Machine-learning estimates, not calculations

According to ML-estimated r²SCAN+rVV10, a film of Pd4S(100) [P-42_1c] on MoC(11-20) [P-6m2] has a work of separation W_sep of 4.4 J m-2.
At the ML-estimated r²SCAN+rVV10 level, a film of ZrW2(100) [Fd-3m] on KNbO3(010) [Amm2] (remark: this method failed a lab check: work of separation) shows a work of separation W_sep of 1.9 J m-2.
According to ML-estimated r²SCAN+rVV10, a film of NdCd(110) [Pm-3m] on CaF2(110) [Fm-3m] (remark: this method failed a lab check: work of separation) has a work of separation W_sep of 1.2 J m-2.
According to ML-estimated r²SCAN+rVV10, a film of MgSc2S4(100) [Fd-3m] on TiO2(112) [I4_1/amd] has a work of separation W_sep of 1.1 J m-2.
According to ML-estimated r²SCAN+rVV10, a film of BaF2(111) [Fm-3m] on OsAl2(001) [I4/mmm] has a work of separation W_sep of 0.8 J m-2.
According to ML-estimated r²SCAN+rVV10, Fd-3m YRh2(111) on Cmcm NbB(111) has a work of separation W_sep of 3.7 J m-2.
According to ML-estimated r²SCAN+rVV10, a film of ZrSi2(010) [Cmcm] on CoGe2(110) [Cmce] has a work of separation W_sep of 3.6 J m-2.
At the ML-estimated r²SCAN+rVV10 level, P63/mmc Ru(0001) on Cmcm BaZnOS(011) (remark: this method failed a lab check: work of separation) shows a work of separation W_sep of 1.4 J m-2.
According to ML-estimated r²SCAN+rVV10, a film of Ni3N(0001) [P6_322] on KTaO3(110) [Pm-3m] (remark: this method failed a lab check: work of separation) has a work of separation W_sep of 1.4 J m-2.
At the ML-estimated r²SCAN+rVV10 level, a film of InTe(100) [Fm-3m] on RuTe2(100) [Pa-3] (remark: this method failed a lab check: work of separation) shows a work of separation W_sep of 1 J m-2.
At the ML-estimated r²SCAN+rVV10 level, a film of FePt(001) [P4/mmm] on ZnSe(100) [F-43m] (remark: this method failed a lab check: work of separation) shows a work of separation W_sep of 1.9 J m-2.
According to ML-estimated r²SCAN+rVV10, a film of Cu2WS4(001) [I-42m] on C(100) [Fd-3m] has a work of separation W_sep of 2.3 J m-2.
At the ML-estimated r²SCAN+rVV10 level, a film of Zr2Se(100) [Pnnm] on PtSi(101) [Pnma] shows a work of separation W_sep of 2.2 J m-2.
According to ML-estimated r²SCAN+rVV10, Cmcm HfSi2(010) on R-3m RbTmO2(10-14) (remark: this method failed a lab check: work of separation) has a work of separation W_sep of 1.3 J m-2.
At the ML-estimated r²SCAN+rVV10 level, P63/mmc InSe(0001) on R-3m SrZrN2(10-14) shows a work of separation W_sep of 0.6 J m-2.
According to ML-estimated r²SCAN+rVV10, Fm-3m ScB12(110) on Pm-3m PrCd(110) has a work of separation W_sep of 3.2 J m-2.
At the ML-estimated r²SCAN+rVV10 level, a film of Sn(101) [I4_1/amd] on YbIn(100) [Pm-3m] shows a work of separation W_sep of 1.9 J m-2.
According to ML-estimated r²SCAN+rVV10, P63/mmc CrSb(0001) on I-42m Zr3GeO8(001) (remark: this method failed a lab check: work of separation) has a work of separation W_sep of 1.3 J m-2.
At the ML-estimated r²SCAN+rVV10 level, a film of Pt(110) [Fm-3m] on GaF3(01-12) [R-3c] (remark: this method failed a lab check: work of separation) shows a work of separation W_sep of 0.7 J m-2.
At the ML-estimated r²SCAN+rVV10 level, a film of Y5Ge3(10-10) [P6_3/mcm] on Zr2InN(0001) [P6_3/mmc] shows a work of separation W_sep of 3.1 J m-2.
At the ML-estimated r²SCAN+rVV10 level, a film of Pt(100) [Fm-3m] on BaMg2P2(0001) [P-3m1] (remark: this method failed a lab check: work of separation) shows a work of separation W_sep of 2.7 J m-2.
According to ML-estimated r²SCAN+rVV10, a film of C(0001) [P6_3/mmc] on GeO2(10-10) [P3_121] (remark: this method failed a lab check: work of separation) has a work of separation W_sep of 0.3 J m-2.
According to ML-estimated r²SCAN+rVV10, a film of NbIr3(100) [Pm-3m] on CdCN2(11-20) [R-3m] (remark: this method failed a lab check: work of separation) has a work of separation W_sep of 2.1 J m-2.
At the ML-estimated r²SCAN+rVV10 level, a film of CoPt(101) [P4/mmm] on LaSn3(111) [Pm-3m] shows a work of separation W_sep of 2.7 J m-2.
At the ML-estimated r²SCAN+rVV10 level, a film of Pt2Si(112) [I4/mmm] on AlTi4N3(0001) [P6_3/mmc] shows a work of separation W_sep of 4.8 J m-2.
According to ML-estimated r²SCAN+rVV10, Fd-3m LaPt2(110) on Ia-3 Ho2O3(110) (remark: this method failed a lab check: work of separation) has a work of separation W_sep of 1.8 J m-2.
At the ML-estimated r²SCAN+rVV10 level, a film of ZrMo2(111) [Fd-3m] on HoTl(110) [Pm-3m] shows a work of separation W_sep of 3.3 J m-2.
According to ML-estimated r²SCAN+rVV10, the CuZn(110)/Ti-ended 211 MAX-structured Ti2SnC(0001) interface (remark: this method has passed no lab check, and failed one on pairs that react) has a work of separation W_sep of 3.8 J m-2.
At the ML-estimated r²SCAN+rVV10 level, a film of K2HgO2(001) [I4/mmm] on Gd3GaO6(110) [Cmc2_1] shows a work of separation W_sep of 0.9 J m-2.
According to ML-estimated r²SCAN+rVV10, a film of PtCoO2(0001) [R-3m] on Tl(10-10) [P6_3/mmc] has a work of separation W_sep of 3.2 J m-2.
According to ML-estimated r²SCAN+rVV10, a film of RhSi(100) [P2_13] on Zr9S2(001) [I4_1/amd] has a work of separation W_sep of 4.1 J m-2.
According to ML-estimated r²SCAN+rVV10, a film of VB(010) [Cmcm] on LaTe(100) [Fm-3m] has a work of separation W_sep of 2.3 J m-2.